BaZrIrSi2 [I-4m2], neutral vacancy on the Zr sublattice (V_{Zr}), Zr-rich by ML-r²SCAN → E_f 3.23 eV
CdGaTeSe [Cc], Mg incorporated on the Ga sublattice (Mg_{Ga}) by ML-r2SCAN+rVV10 with HSE06 band edges (remark: further charges may be stable) → transition level ε(0/1-) measured from the VBM 0.08 eV